Neither calculated nor measured, every value below is a machine-learned model's estimate of what the named method would find. Some random noise has been added.

For reference, the surrogate HSE06 complex binding energy (positive = bound) for neutral pair from neutral constituents for the $\mathrm{C_{Ga}}$–$\mathrm{N_{O}}$ pair in monoclinic Ga$_{2}$O$_{3}$ is 2.70 eV.
Here the pairing energy (energy cost of separating the pair) for neutral pair from neutral constituents for Mg on Si's site next to interstitial Ru in Si2N2O (Cmc21) is given by surrogate HSE06 as 6.0 eV.
The short answer is that the surrogate HSE06 association energy (positive = bound) for neutral pair from neutral constituents for As on Hf's site next to F on O's site in HfO2 (Pca21) is 1.71 eV.
Applied to Li on Hf's site next to interstitial N in monoclinic HfO2 (P21/c), surrogate HSE06 gives the complex binding energy for neutral defects (isolated defects minus complex) as 2.8 eV.
The surrogate HSE06 value of the binding energy E_b for neutral defects (isolated defects minus complex) for Se on N's site next to interstitial Sc in wurtzite GaN (P63mc) is about -0.04 eV.
Here the binding energy (positive = bound) for neutral pair from neutral constituents for a Ni–Co defect pair (Ni_i–Co_i) in cubic O3Y2 is given by surrogate HSE06 as 1.2 eV.
The predicted Eb (positive if bound) for neutral defects for an interstitial vanadium atom complexed with a substitutional Mn impurity at the In site in InP, using surrogate HSE06, is about 1.71 eV.
We consider the Mn_{Zn}–V_{Se} complex in ZnSe (zinc selenide), for which the surrogate HSE06 binding energy (positive if they attract) (between neutral defects) is 0.9 eV.
The surrogate HSE06 result for the pairwise binding energy of an extra oxygen atom on the monolayer paired with one carbon atom adsorbed on the sheet at nearest-neighbour distance in 1L-WSe2 (remark: all defects neutral) is 3.54 eV.
With surrogate HSE06, the binding energy (drop in energy from two distant neutral defects to one neutral pair) for hydrogen at a site normally held by Se and zinc occupying one Mo site side by side in 1L-MoSe2 is 1.5 eV.
